Surrogate-model predictions

We ran ML-r²SCAN+rVV10 on rhombohedral MoB$_{2}$ (10$\bar{1}$4) grown on rhombohedral KErS$_{2}$ (10$\bar{1}$4) (remark: this method failed a lab check: work of separation) and found that its work of interfacial separation is 1.1 J/m^2.
We ran ML-r²SCAN+rVV10 on cubic ZrN (100) grown on trirutile-type MgTa$_{2}$O$_{6}$ (100) (remark: this method failed a lab check: work of separation) and found that its work of interfacial separation is 1.3 J/m^2.